Estimates, from a fitted model

For each compound: ML-estimated bandgap [electron volts]; ML-estimated melting point [K]
Ba2PBi0.05Sb0.95Se5 = 1.7 1112
Sn1.07Pb1.93O4 = 2.7 1239
AgTbBr4 (Fd-3m, No. 227) = 3.7 805
Pb0.03Sr0.97ZnSO = 3.2 1605
I-4 SrAg2SnSe4 = 1.2 1106
Rb4Ti3C4Br4O4 = 2.7 912
Zn12Ti17(Al4O29)2 = 3.5 1688
Cd0.2Ga0.8Sb0.84Te0.16 = 0.72 953
VMg2BiO6 = 2.9 1349
TiBr0.99Cl0.01O (Pmmn, No. 59) = 2.0 1438
B8Ho2O16Sr = 7.0 1463
In8S3.16Te11.84 = 1.1 937
MgAl0.02Ga1.98Se4 = 2.9 1242
Cu1.54Ag0.46ZnSnSe4 = 1.0 1084
HfS1.16Se0.84 (P-3m1, No. 164) = 1.6 1695
Ga6Cu4S11 = 2.3 1420